Estimates, from a fitted model

Table. ML-estimated static dielectric constant.
HoTiNbO6: 25.6
Li2Ge3S7: 8.9
SmNa4Ti3BrO9: 14.5
TbSnO3: 16.9
TbC4NO9: 4.84
CaNdO3: 20.5
Sm2Se2.4S0.6: 19.7
RbEr(CO3)2: 7.4